Estimates, from a fitted model

For each compound: ML-estimated thermal conductivity k [W/m·K]; ML-estimated energy of formation [eV/atom]
CdTlAsS3 | 0.58 -0.43
ZnCeAs2 | 1.93 -0.98
Al2NiTe4 | 2.56 -0.50
Bi4Co3Hf3 (I-43d) | 3.02 -0.35
TaNiSi | 10.1 -0.65
FeS3 | 7.4 -0.44
EuPS2O | 1.72 -1.87
SrMn2ZnGeP4 | 2.71 -0.61
B1.64Ge0.36O2.28Tm0.66 | 5.3 -2.54
Ca0.3Ba0.7F2 | 2.69 -4.21
BeGeAs2 | 37.1 -0.21
RbPd2Br5 | 0.92 -0.86
Fe4I5 (C2/m) | 1.12 -0.31
Cs2Pt(AsSe3)2 | 0.70 -0.61
Lu2Zr2O7 | 1.83 -3.80
ScAgTeO | 1.46 -1.81
CaFPbPS3 | 0.90 -1.43
tetragonal BiCdCu (P4/nmm) | 33.5 0.01
ScCoTe2O7 | 1.78 -1.82
Mg1.95In0.05Co | 15.9 -0.05
HfSeS0.05Te0.95 | 2.32 -1.23
PrMg2Sn2 | 17.0 -0.56
Pt2Sn | 38.5 -0.45
CsS3TmZn | 1.27 -1.78